Surrogate-model predictions

Im-3m Ta(100) on R-3 MgPSe3(0001) by ML-estimated r²SCAN+rVV10 (remark: this method failed a lab check: work of separation) → work of separation W_sep 3.6 J m⁻²
NaBr(100) covered by BaAg5(10-10) by ML-estimated r²SCAN+rVV10 (remark: this method failed a lab check: work of separation) → work of separation W_sep 0.4 J m⁻²
Th(111) covered by PtSi(100) by ML-estimated r²SCAN+rVV10 → work of separation W_sep 3.59 J m⁻²
Ca(110) covered by Gd2BiO2(101) by ML-estimated r²SCAN+rVV10 → work of separation W_sep 1.76 J m⁻²
Co2B(101) covered by ZrN(100) by ML-estimated r²SCAN+rVV10 → work of separation W_sep 3.25 J m⁻²
Cmcm TaB(111) on P42/mnm SnO2(101) by ML-estimated r²SCAN+rVV10 (remark: this method failed a lab check: work of separation) → work of separation W_sep 3.01 J m⁻²
Ca(100) covered by Al(100) by ML-estimated r²SCAN+rVV10 → work of separation W_sep 1.68 J m⁻²
C2/m CuAl(10-1) on I4/mmm WSi2(101) by ML-estimated r²SCAN+rVV10 → work of separation W_sep 2.93 J m⁻²